ML-r2SCAN+rVV10 and r2SCAN predicts that triclinic AlInZnTe3Se (P1, No. 1) has a max. thickness-shear k² of 0.6 %. ML-DFT (r2SCAN) predicts that tetragonal As9NbO25 (I-4, No. 82) has a max. thickness-shear k² of 0.6 %. ML-r2SCAN+rVV10 and r2SCAN predicts that cubic BeCd3Te4 (P-43m, No. 215) has a max. thickness-shear k² of 0.1 %. ML-r2SCAN+rVV10 and r2SCAN predicts that rhombohedral BiLaTe3 (R3m, No. 160) has a max. thickness-shear k² of 7.1 %. ML-DFT (r2SCAN) gives monoclinic Al3ScB2N6 (Cc, No. 9) a max. thickness-shear k² of 8.2 %. ML-r2SCAN+U and HSE06 gives orthorhombic NiSrF5 (P212121, No. 19) a max. thickness-shear k² of 0.3 %. ML-r2SCAN+rVV10 and r2SCAN predicts that MgAl2Te2Se2 (C2) has a max. thickness-shear k² of 1.3 %. ML-DFT (r2SCAN) predicts that cubic ScHO (F-43m, No. 216) has a max. thickness-shear k² of 0.8 %.